# Approximate values from a learned model

We ran ML-r2SCAN meta-GGA on Re5Ga3S (P63/mcm, hexagonal) and found that its Drude plasma frequency is 3.17 eV.

When V2Al3 (P-3m1, trigonal) is calculated with ML-r2SCAN, quasi-harmonic to first order, the α_V/3 at room temperature (r2SCAN) is 10.2 ×10⁻⁶ K⁻¹.

We ran ML-r2SCAN+rVV10 on the Pd3AgZn4(011) surface (Pmmm, orthorhombic) and found that its surface energy is 1.53 J/m².

When a-SiO2–Al2O3–Sc2O3 (71.8 mol% SiO2, 21.2 mol% Al2O3, 7.1 mol% Sc2O3) is calculated with ML-r2SCAN meta-GGA (remark: a learned potential made the glass), the predicted band gap including tail states is 4.35 eV.